If I recall correctly, TaN0.0594C0.9306 has an ML-estimated tensile modulus of 488 GPa.